## Sc3BN4 [Pmn21]
ML-HSE06 results
formation energy: -1.6 eV/atom

## SrWON<sub>2</sub> [Amm2]
ML-r²SCAN results
ε(0): 44